{"compound": "Ca2Ge3Ir4Mg(113)", "space_group": "P-4m2", "method": "ML-r²SCAN", "WF [eV]": 3.99}